Calculated results with some random noise added

wurtzite gallium nitride [P6₃mc, hexagonal], Mn–F complex (MnGa–FN); approximate HSE; binding energy for (F_N–Mn_Ga)′ formed from F_N× + Mn_Ga′ (energy cost of separating the pair): 0.86 eV
4H-silicon carbide, P–Al complex (PC–AlSi); approximate HSE; binding energy for Fermi level at the conduction band minimum (energy cost of separating the pair): 0.77 eV
monoclinic hafnium oxide [P2₁/c, monoclinic], Y–Sn complex (YHf–SnHf); approximate HSE; binding energy for (Sn_Hf–Y_Hf)′ formed from Sn_Hf× + Y_Hf′ (energy cost of separating the pair): 0.14 eV
wurtzite ZnO [P63mc], Li on Zn's site next to interstitial H; approximate HSE (remark: a level of Li_Zn(0) may be missing; Li_Zn probably holds its hole too weakly here); binding energy for neutral defects (energy cost of separating the pair): 3.37 eV
α-quartz silica, Cu–N complex (Cuᵢ–N_O); approximate HSE (remark: the host may rearrange around N_O–Cu_i(-2); the host may rearrange around Cu_i(-1)); binding energy for (N_O–Cuᵢ)′′ formed from N_O′ + Cuᵢ′ (energy cost of separating the pair): 0.68 eV
zincblende zinc selenide, H–Li complex (Hᵢ–Li_Zn); approximate HSE; binding energy for Fermi level at the valence band maximum (energy cost of separating the pair): 0.69 eV
diamond cubic Si [Fd-3m], Al on Si's site next to Sn on Si's site; approximate HSE (remark: Al_Si–Sn_Si(0) may not be converged); binding energy for (Al_Si–Sn_Si)× formed from Al_Si′ + Sn_Si× + h⁺ (energy cost of separating the pair): 0.41 eV
2H-tungsten diselenide [P6₃/mmc, hexagonal], vacancy–N complex (VW–NSe); approximate HSE; binding energy for Fermi level in the middle of the gap (energy cost of separating the pair): -0.44 eV
theta-alumina, H–Hf complex (Hᵢ–Hf_Al); approximate HSE; binding energy for Fermi level in the middle of the gap (energy cost of separating the pair): -0.31 eV
rutile germanium dioxide [P4₂/mnm, tetragonal], Ga–Ga complex (GaGe–GaGe); approximate HSE; binding energy for (Ga_Ge–Ga_Ge)′′ formed from Ga_Ge′ + Ga_Ge′ (energy cost of separating the pair): -0.51 eV
sinoite (disilicon dinitride oxide), C–Al complex (CN–AlSi); approximate HSE; binding energy for (Al_Si–C_N)′′ formed from Al_Si′ + C_N′ (energy cost of separating the pair): -1.82 eV
monoclinic HZO (HfZrO₄) [Pc, monoclinic], La–F complex (LaZr–FO), modeled as an ordered alloy; approximate HSE; binding energy for (F_O–La_Zr)• formed from F_O• + La_Zr× (energy cost of separating the pair): 0.1 eV
monoclinic IGZO (InGaZnO₄) [P2/m, monoclinic], vacancy–Mg complex (VGa–MgZn), modeled as an ordered alloy; approximate HSE (remark: the host may rearrange around Mg_Zn–v_Ga(0); the host may rearrange around v_Ga(0); v_Ga can rearrange into a lower defect); binding energy for (Mg_Zn–V_Ga)× formed from Mg_Zn× + V_Ga× (energy cost of separating the pair): 0.18 eV